# Approximate values from a learned model for real and hypothetical materials

At the ML-r2SCAN with HSE06 band edges level, Sn on 3C-SiC(110) (remark: this method failed a lab check) shows a φBn of 0.6 eV.